Neural-network predictions for real and hypothetical materials (not simulated directly):

ML-r2SCAN+rVV10 run on hexagonal Ba2Pd (P6_3mc, hexagonal) finished: estimated band gap = 0.00 eV
ML-r²SCAN run on tetragonal Sc2PtAl (P4/mmm, tetragonal) finished: estimated band gap = 0.00 eV
ML-r²SCAN run on tetragonal Tm2NbAs2Pd15 (P4/mmm, tetragonal) (remark: 4f levels left out) finished: estimated band gap = 0.00 eV
ML-r2SCAN+rVV10 run on triclinic (H3O)N2O2Cl2F·5H2O (P-1, triclinic) finished: estimated band gap = 6.29 eV
ML-r²SCAN run on cubic Cu3Mg4ScO12 (Im-3, cubic) finished: estimated band gap = 0.00 eV
ML-r²SCAN run on hexagonal Hf5PtSb3 (P6_3/mcm, hexagonal) finished: estimated band gap = 0.00 eV
ML-GGA-PBEsol run on Zr3SnO8 (Ia-3) finished: estimated band gap = 3.24 eV
ML-r²SCAN run on monoclinic Hf4Mn2Al5 (P2/m, monoclinic) finished: estimated band gap = 0.00 eV